Source of all values: a machine-learned model estimating the named method's output, not calculations or measurements. Some random noise has been added.

Here the segregation energy (final minus initial energy as the dopant leaves the semiconductor interior for the best interface site) for the Sc_i defect at the interface of Al0.6Ti0.4O1.7 on Si (001) (remark: an idealized interface; a learned potential made the glass) is given by ML-estimated r²SCAN as -3.0 eV.
If ML-estimated HSE is used for a single niobium atom replacing Mo and a single iron adatom on neighbouring sites in MoS2 monolayer, the resulting neutral-state binding energy is 2.3 eV.
The predicted film-substrate work of separation (including relaxation, with the impurity remaining on the surface where it is more stable) for the Pd (111)/CaO (110) junction incorporating carbon at a dose of 7.7e14 cm^-2 (remark: not checked against measurements), using ML-estimated r²SCAN, is 2.09 J/m².
The segregation energy (minimum dopant energy over interface sites minus its energy within the semiconductor) obtained with ML-estimated r²SCAN for an interface between HfO2 and Si (001) containing the Nb_i defect (remark: an idealized interface; a learned potential made the glass) is about 0.3 eV.
Within the ML-estimated r²SCAN approximation, the minimum segregation energy (interface minus semiconductor interior, at the most favourable site) for the P_Si substitutional defect placed at the VGe2-on-Si (001) interface (remark: an idealized interface) takes the value -0.3 eV.
We report the ML-estimated r²SCAN interfacial segregation energy (energy at the preferred interface site, taking the semiconductor interior as zero) for the Bi_Si substitutional defect at the interface of NiGa on SiGe (001) (remark: an idealized interface) as -1.3 eV.
As for phosphorus-site sulfur paired with indium-site rhenium (SP–ReIn) in ZB indium(III) phosphide, the pair binding energy (positive means attraction) for neutral pair from neutral constituents with ML-estimated HSE comes out at about -0.03 eV.
For interstitial lithium at the junction of VRh3 (relaxed from COD 1523066) and Ge (001) (remark: an idealized interface), the bulk-to-interface transfer energy (dopant energy at the best interface site minus that in the semiconductor) at the ML-estimated r²SCAN level of theory is -0.5 eV.
